Calculated results with some random noise added

When N on C's site next to interstitial O in 4H-SiC (P63mc) is calculated with approximate HSE06, the ε(+/-) − Ev is 2.4 eV.
When the Al_Hf–Nb_Hf center in monoclinic HfO₂ is calculated with approximate HSE06, the Eb (Al_Hf⁰ + Nb_Hf⁺ ⇌ (Al_Hf-Nb_Hf)⁺, positive if bound) is 0.43 eV.
When the F_O–V_Hf center in tetragonal HfSiO₄ (I4₁/amd, No. 141) is calculated with approximate HSE06 (remark: F_O–v_Hf(-5) has rearranged away from the named sites; the host may rearrange around F_O–v_Hf(-5); F_O–v_Hf(-5) may not be converged), the ε(3-/5-) − Ev is 7.46 eV.
When the F_O–La_Zr center in m-ZrO₂ is calculated with approximate HSE06 (remark: the host may rearrange around F_O–La_Zr(+2)), the ε(2+/+) − Ev is 0.26 eV.
We ran approximate HSE06 on the Oᵢ–Oᵢ center in alpha-Al₂O₃ and found that its ε(+/0) − Ev is 1.41 eV.
When the Cd_Ga–Li_Ga center in GaN is calculated with approximate HSE06 (remark: the host may rearrange around Cd_Ga–Li_Ga(+1)), the Eb (Cd_Ga⁰ + Li_Ga⁺ ⇌ (Cd_Ga-Li_Ga)⁺, positive if bound) is 0.72 eV.
When Ta migration by the interstitial mechanism in Si2N2O (Cmc21) (orthorhombic, charge +2, unpaired electrons: 3) is calculated with approximate HSE06, the Em along [0 0 1] is 1.45 eV.
When the Zn_Ga–V_In center in monoclinic InGaZnO₄ (P2/m, No. 10) (an ordered alloy) is calculated with approximate HSE06 (remark: Zn_Ga–v_In(+1) can rearrange into a lower defect; the host may rearrange around Zn_Ga–v_In(+1); a lower state of Zn_Ga–v_In(+1) may be missing; Zn_Ga–v_In can rearrange into a lower defect; the host may rearrange around v_In(0)), the Eb (Fermi energy at the valence band edge, positive if bound) is 0.99 eV.